* C2H7N7 [Pnma]: ML-r2SCAN meta-GGA electronic dielectric permittivity εel (r2SCAN meta-GGA) 2.58
* monolayer HfSe2 on Cd(0001): ML-r²SCAN+rVV10 unrelaxed W_sep 0.52 J m-2
* BaHf₁₅O₃₁ [No. 1], Liᵢ defect, at the chemical potential limit most favorable to the defect: ML-r²SCAN with HSE06 band edges (remark: further charges may be stable) formation energy for EF in the middle of the band gap -0.38 eV
* K2ZrNbS12 [Cc]: ML-r2SCAN meta-GGA G 9.5 GPa
* ordered Cs₀.₅Rb₀.₅InSeCl₂ [No. 1]: ML-HSE06 hybrid DFT predicted VBM–CBM gap 3.44 eV
* Zn₄Si₃Mo₂N₁₀H₂ [No. 63]: ML-HSE06 hybrid DFT predicted VBM–CBM gap 1.82 eV
* InGaAs₂ (001)–Zr₂Cu interface: ML-r²SCAN with HSE06 band edges (remark: this method failed a lab check) n-type Schottky barrier height -0.20 eV
* a-Ge₂₄.₅Mg₁₃.₂O₆₂.₃: ML-r2SCAN meta-GGA (remark: a learned potential made the glass) dielectric constant κ (static) 8.6